ML-r2SCAN+rVV10 predicts that half-Heusler ThNiSn(110) on rhombohedral CuAlO$_2$(01$\bar{1}$2) (remark: this method failed a lab check) has a work of separation of 1.3 J/m².
ML-r2SCAN+rVV10 gives cubic LaPd$_3$(110) on tetragonal Ni$_3$P(101) (remark: this method failed a lab check) a work of separation of 3.2 J/m².
ML-r2SCAN+rVV10 gives orthorhombic BaCl$_2$(100) on chalcopyrite AgGaTe$_2$(101) (remark: this method failed a lab check) a work of separation of 0.3 J/m².
ML-r2SCAN+rVV10 predicts that tetragonal ZnSnP$_2$(101) on rhombohedral Al$_2$O$_3$(0001), coincidence cell 2 (remark: this method failed a lab check) has a work of separation of 0.8 J/m².